Surrogate-model predictions

Calculations on NbGa₃(101) on CaGeN₂(110) with ML-predicted r2SCAN+rVV10 (remark: this method failed a lab check: work of separation) yield a work of separation of 1.97 J/m².
Calculations on TiAl₃(001) on YRh₂(111) with ML-predicted r2SCAN+rVV10 yield a work of separation of 3.51 J/m².
With ML-predicted r2SCAN+rVV10, we obtain for the interface between Be(0001) and Al-ended V₂AlC(0001) (211 MAX structure) (remark: this method has passed no lab check, and failed one on pairs that react) a work of separation of 2.58 J/m².
Calculations on V(111) on hexagonal C(0001) with ML-predicted r2SCAN+rVV10 yield a work of separation of 1.62 J/m².